Estimated by a model fitted to DFT

An oxygen interstitial beside barium replacing a hafnium atom in HfO2 (Pca21) was studied in estimated HSE06, where its neutral binding energy equals 1.45 eV.
An extra Na atom between lattice sites in the first coordination shell of one Li atom in an interstitial position in 4H-SiC (P63mc) was studied in ML-HSE06, where its defect-pair binding energy for Li_i(-1) + Na_i(+1) → Li_i–Na_i(0) equals 1.08 eV.
Te on the O site paired with a O vacancy, q = -2 in ZrO2 (P21/c) (monoclinic) was studied in surrogate r2SCAN, where its long-range migration barrier equals 3.28 eV.
Within ML-estimated HSE06, the first-neighbour pair formed by an interstitial C atom and Li substituting for Al in α-Al2O3 (remark: shallow levels aren't counted) is found to have a ε(-2/-4) referenced to the valence band edge of 6.26 eV.
Within ML-HSE06, a complex of Hf substituting for Ga and a Ga vacancy in wurtzite GaN (P63mc) is found to have a E_B (neutral) of 2.82 eV.